Estimated by a model fitted to DFT

Q: What does estimated HSE06 give for Be at an interstitial site with the As_O substitutional defect as its nearest neighbour in monoclinic HfO2 (remark: shallow levels aren't counted)?
A: The ε(+3/+1) referenced to the valence band edge is 1.86 eV.

Task: estimate the ML-estimated r2SCAN result for mobile interstitial P in charge state +5 in Cu2O (cuprite).
Answer: migration barrier 1.7 eV

Q: What does ML-HSE06 give for the 1NN complex of the Sr_Zr substitutional defect with the Ni_i defect in monoclinic ZrO2?
A: The defect-pair binding energy for Sr_Zr(-1) + Ni_i(+2) → Sr_Zr–Ni_i(+1) is 1.4 eV.

Q: What does ML-predicted HSE06 give for interstitial Al next to interstitial Cl in wurtzite AlN?
A: The fixed-charge binding energy for Al_i(+3) + Cl_i(-1) → Al_i–Cl_i(+2) is 2.68 eV.

Task: estimate the ML-predicted HSE06 result for a nearest-neighbor pair of a Mn atom at an interstitial site and substitutional Cl on the Se sublattice in 2H-WSe2.
Answer: binding energy in the neutral charge state 0.7 eV

Task: estimate the ML-predicted r2SCAN result for diffusing Cr interstitials [+1] in SnO2 (space group P42/mnm) (rutile).
Answer: hopping barrier for long-range diffusion 0.48 eV

Q: What does ML-predicted HSE06 give for a nearest-neighbor pair of Zr on the Al site and a Sc_Al substitution in θ-Al2O3?
A: The binding energy for E_F pinned at the conduction band's bottom is 0.55 eV.

Q: What does surrogate HSE06 give for Be substituting for Zn next to an extra, interstitial Cr atom in B4 ZnO?
A: The binding energy (positive if they attract) (between neutral defects) is 0.45 eV.

Task: estimate the surrogate HSE06 result for the complex formed by substitutional S on the O site and vanadium at an interstitial site in zircon-type hafnium silicate (remark: shallow levels aren't counted).
Answer: charge-state transition level (2−/3−) referenced to the VBM 7.07 eV

Task: estimate the surrogate HSE06 result for Sr on Zn's site next to interstitial C in zinc-blende ZnSe (remark: shallow levels aren't counted).
Answer: 0/-1 transition level relative to the CBM (downward) 0.55 eV

Task: estimate the surrogate HSE06 result for a nearest-neighbor pair of Ta at a Ga site and As on the In site in InGaZnO4 (space group P2/m) (an ordered alloy).
Answer: binding energy of the pair in charge state +2 0.31 eV

Q: What does surrogate HSE06 give for the nearest-neighbour pair of F on the N sublattice and As occupying one O site in Si2N2O (space group Cmc21)?
A: The complex binding energy with E_F at the valence band's top is -0.79 eV.

Q: What does ML-predicted HSE06 give for a complex of a gallium atom occupying an oxygen site and a Cr_i interstitial in alpha-quartz SiO2 (space group P3221) (remark: shallow levels aren't counted)?
A: The +4/+3 ionization level above the VBM is 0.64 eV.

Q: What does surrogate HSE06 give for interstitial Co next to interstitial vanadium (V, which isn't a vacancy) in diamond cubic Si (space group Fd-3m) (remark: shallow levels aren't counted)?
A: The (+1/+2) CTL above the VBM is 0.45 eV.

Q: What does estimated HSE06 give for the first-neighbour pair formed by Ti on the Hf sublattice and a single Se atom replacing O in Hf0.5Zr0.5O2 in hafnia's polar orthorhombic form, with Hf and Zr in alternate (001) planes?
A: The binding energy of the complex formed via Se_O(0) + Ti_Hf(0) → Se_O–Ti_Hf(0) is 0.74 eV.

Q: What does ML-HSE06 give for Sn at a Si site beside a P atom occupying a C site in 3C-SiC?
A: The Fermi-level-dependent binding energy at mid-gap is -0.26 eV.

Task: estimate the surrogate HSE06 result for Be on Ga's site next to interstitial K in monoclinic Ga2O3 (remark: shallow levels aren't counted).
Answer: transition level for +1/0 relative to the VBM 0.68 eV

Task: estimate the surrogate HSE06 result for As at a site normally held by O and the Ni interstitial on neighbouring sites in A-type La2O3.
Answer: binding energy, neutral complex from neutral partners 1.11 eV

Task: estimate the surrogate HSE06 result for interstitial H beside O substituting for As in CuAu-I ordered InGaAs2 (an ordered alloy).
Answer: pair binding energy for a Fermi level at the conduction band's bottom 0.88 eV

Task: estimate the ML-HSE06 result for the first-neighbour pair formed by a vacancy on the Ga sublattice and one La atom in place of a host Ga atom in wurtzite GaN (remark: shallow levels aren't counted).
Answer: transition level above valence band (+1/0) 0.93 eV

Q: What does estimated r2SCAN give for interstitial Mo atoms in the +1 charge state in C (diamond-cubic)?
A: The migration energy is 2.9 eV.

Task: estimate the surrogate HSE06 result for one Si atom in place of a host Sc atom and the Re_Sc substitutional defect side by side in bixbyite Sc2O3.
Answer: binding energy (positive if they attract) (Re_Sc(-2) + Si_Sc(-1) → Re_Sc–Si_Sc(-3)) 0.36 eV

Task: estimate the estimated HSE06 result for the P_In-Sb_In complex in cubic InP (space group F-43m).
Answer: binding energy (positive if they attract) (Fermi level at mid-gap) -0.18 eV

Q: What does ML-r2SCAN give for interstitial Pt diffusion in MgO (space group Fm-3m) (rock-salt, charge +1)?
A: The activation energy for migration is 0.69 eV.